Estimated by a model fitted to DFT

Task: estimate the ML-estimated r²SCAN+rVV10 result for a SnSe(010) (Cmcm)/Si(100) (Fd-3m) stack.
Answer: work of separation 1.04 J/m²